Within ML-BEEF-vdW, on RPBE's structures, the (111) face of nickel digermanide in Fm-3m, cubic is found to have an adsorption energy ΔE_H calculated with the BEEF-vdW functional of 0.16 eV.